According to ML-r²SCAN, Gd2Ni2SnO9 (Cmcm) has a predicted dE_g/d ln V of -1.82 eV.
At the ML-r²SCAN level, CaSnAs2O8 (C2/c) shows a predicted dE_g/d ln V of -2.80 eV.
According to ML-r²SCAN+rVV10, SnGaLi2Te4 (C2) has a predicted dE_g/d ln V of 2.03 eV.
According to ML-r²SCAN, KYbAs2O7 (P21/c) has a predicted dE_g/d ln V of -0.67 eV.
At the ML-r²SCAN+U level, NiSb2O4 (P2_1/c) shows a predicted dE_g/d ln V of 3.58 eV.
According to ML-r²SCAN, WBeZn2N4 (I-42m) has a predicted dE_g/d ln V of -0.49 eV.
At the ML-r²SCAN level, Pb3IrMgCa2O9 (P2/m) shows a predicted dE_g/d ln V of 1.34 eV.
At the ML-r²SCAN+rVV10 level, Ra4Bi2Te2Se5 (P4/mbm) shows a predicted dE_g/d ln V of 0.77 eV.
According to ML-r²SCAN+rVV10, HfNCl (P21/m) has a predicted dE_g/d ln V of 0.69 eV.
At the ML-r²SCAN+rVV10 level, BiTe6Cl3 (R-3c) shows a predicted dE_g/d ln V of 1.67 eV.
According to ML-r²SCAN, FeGeP (P2_1/c) has a predicted dE_g/d ln V of -0.87 eV.
At the ML-r²SCAN level, BeMgSi2C5N8 (Pna2_1) shows a predicted dE_g/d ln V of 0.73 eV.
According to ML-r²SCAN+rVV10, Sc6Cs2N2Te7 (C2/m) has a predicted dE_g/d ln V of 1.73 eV.
At the ML-r²SCAN level, CuNbDy4O10 (Pbcn) (remark: 4f levels left out) shows a predicted dE_g/d ln V of -0.86 eV.
According to ML-r²SCAN+U, MnFr3F7 (P4/mbm) has a predicted dE_g/d ln V of 0.54 eV.